Estimates, from a fitted model

Columns: ML-estimated thermal conductivity [W/(m K)]; ML-estimated Debye temperature θ_D [K]; ML-estimated maximum zone-centre phonon frequency [cm⁻¹]; ML-estimated Young's modulus [GPa]
AgInTe0.4S1.6 (I-42d) 0.78 188 320 40.5
Eu3Bi2S4Cl4 1.19 198 280 51
Ca0.05Mg1.95AgTe4In 1.27 174 260 34.9
Er<sub>2</sub>CoP<sub>2</sub> 4.19 340 350 165
Tl(FeSe)<sub>2</sub> 1.85 167 260 45.0
Br3Tm 1.31 139 210 23.1
Gd5Al2Br3O9 2.23 330 760 114
Cr2SiRh 10.1 483 330 252